Machine-learning estimates, not calculations

Pt2Si(100) on ScF3(110)
functional: surrogate r2SCAN+rVV10
remark: this method failed a lab check: work of separation
work per unit area to separate the interface into two free surfaces: 0.4 J/m²

P6/mmm AlB2(0001) on Fm-3m LaMg3(111)
functional: surrogate r2SCAN+rVV10
work per unit area to separate the interface into two free surfaces: 3.3 J/m²

PdCoO2(0001) on InF3(10-14)
functional: surrogate r2SCAN+rVV10
remark: this method failed a lab check: work of separation
work per unit area to separate the interface into two free surfaces: 2 J/m²

Ir3Si4(100) on PtGe(101)
functional: surrogate r2SCAN+rVV10
work per unit area to separate the interface into two free surfaces: 2.8 J/m²

CuZn(110) on HfSiO4(101) (zircon structure)
functional: surrogate r2SCAN+rVV10
remark: this method failed a lab check: a work of adhesion's change between two substrates
reversible work per unit area to separate the interface into two free surfaces: 1.2 J/m²

Nb5Si3(100) on hexagonal Co(10-10)
functional: surrogate r2SCAN+rVV10
work per unit area to separate the interface into two free surfaces: 3.9 J/m²

monoclinic MoO2(100) on ZrSiS(001)
functional: surrogate r2SCAN+rVV10
work per unit area to separate the interface into two free surfaces: 0.6 J/m²

RbHoO2(10-14) on InNbO4(110)
functional: surrogate r2SCAN+rVV10
work per unit area to separate the interface into two free surfaces: 1.3 J/m²

YMg(111) on BaPd(010)
functional: surrogate r2SCAN+rVV10
work per unit area to separate the interface into two free surfaces: 1.5 J/m²

film of Ag(111) on rutile-structured OsO2(110)
functional: surrogate r2SCAN+rVV10
remark: this method has passed no lab check, and failed one on pairs that react
reversible work per unit area to separate the interface into two free surfaces: 1.4 J/m²

film of Sc(0001) on Sr-terminated orthorhombic perovskite-structured SrHfO3(101)
functional: surrogate r2SCAN+rVV10
remark: this method failed a lab check: a work of adhesion's change between two substrates
reversible work per unit area to separate the interface into two free surfaces: 1.5 J/m²

NaScO2(10-14) on ScPtSb(100)
functional: surrogate r2SCAN+rVV10
work per unit area to separate the interface into two free surfaces: 0.7 J/m²

tetragonal YSi2(103) on TiO2(100) (P4_2/mnm)
functional: surrogate r2SCAN+rVV10
remark: this method failed a lab check: work of separation
work per unit area to separate the interface into two free surfaces: 0.9 J/m²

film of Ni(001) on rock salt-structured NaF(110)
functional: surrogate r2SCAN+rVV10
remark: this method failed a lab check: a work of adhesion's change between two substrates
reversible work per unit area to separate the interface into two free surfaces: 0.7 J/m²

Im-3m Mo(100) on P4mm BaTiO3(100)
functional: surrogate r2SCAN+rVV10
remark: this method failed a lab check: work of separation
work per unit area to separate the interface into two free surfaces: 2.7 J/m²

CrB(010) on Ta2O5(100)
functional: surrogate r2SCAN+rVV10
remark: this method failed a lab check: work of separation
work per unit area to separate the interface into two free surfaces: 2.9 J/m²

V3S(100) on Mo2GaC(0001)
functional: surrogate r2SCAN+rVV10
work per unit area to separate the interface into two free surfaces: 4.4 J/m²

rhombohedral Al2O3(0001) on KNO3(11-20)
functional: surrogate r2SCAN+rVV10
work per unit area to separate the interface into two free surfaces: 1 J/m²

α-W(100) on NbAs(001)
functional: surrogate r2SCAN+rVV10
work per unit area to separate the interface into two free surfaces: 5 J/m²

film of Ag(111) on orthorhombic perovskite-structured YAlO3(001)
functional: surrogate r2SCAN+rVV10
remark: this method failed a lab check: a work of adhesion's change between two substrates
reversible work per unit area to separate the interface into two free surfaces: 0.8 J/m²

ScNiBi(100) on Cu2HgSiTe4(001)
functional: surrogate r2SCAN+rVV10
work per unit area to separate the interface into two free surfaces: 1.9 J/m²

TaO2(100) on GaF3(0001)
functional: surrogate r2SCAN+rVV10
remark: this method failed a lab check: work of separation
work per unit area to separate the interface into two free surfaces: 1.6 J/m²

Mo(110) on Co2FeAl(111)
functional: surrogate r2SCAN+rVV10
work per unit area to separate the interface into two free surfaces: 5 J/m²

Na(110) on WSi2(101) (molybdenum disilicide structure)
functional: surrogate r2SCAN+rVV10
remark: this method has passed no lab check, and failed one on pairs that react
reversible work per unit area to separate the interface into two free surfaces: 1.6 J/m²

Pt2B(10-10) on CrO2(101)
functional: surrogate r2SCAN+rVV10
work per unit area to separate the interface into two free surfaces: 2.3 J/m²

Fm-3m RbCl(100) on P213 RuGe(100)
functional: surrogate r2SCAN+rVV10
work per unit area to separate the interface into two free surfaces: 0.8 J/m²

V(100) on KErS2(10-11)
functional: surrogate r2SCAN+rVV10
remark: this method failed a lab check: work of separation
work per unit area to separate the interface into two free surfaces: 1.3 J/m²

I4/mmm Pa(101) on Pbcn MgNb2O6(110)
functional: surrogate r2SCAN+rVV10
remark: this method failed a lab check: work of separation
work per unit area to separate the interface into two free surfaces: 3.5 J/m²

Sr2Ta2O7(010) on DyCl3(010)
functional: surrogate r2SCAN+rVV10
work per unit area to separate the interface into two free surfaces: 0.3 J/m²

TmTl(100) on ScGe(001)
functional: surrogate r2SCAN+rVV10
work per unit area to separate the interface into two free surfaces: 2.3 J/m²

P63/mmc TiSe(10-10) on P-6m2 GaSe(0001)
functional: surrogate r2SCAN+rVV10
remark: this method failed a lab check: work of separation
work per unit area to separate the interface into two free surfaces: 0.2 J/m²

Fddd RuGa2(001) on Fd-3m Ge(111)
functional: surrogate r2SCAN+rVV10
work per unit area to separate the interface into two free surfaces: 2.1 J/m²